Estimates for ideal, clean interfaces

crystal; functional; remark; work of separation per unit area [J m⁻²]
SrBi2Ta2O9(100) with a SiS2(110) overlayer; ML-predicted r2SCAN+rVV10; -; 0.24
Pm-3n V3Ge(100) on Fm-3m NiO(100); ML-predicted r2SCAN+rVV10; this method failed a lab check: work of separation; 1.7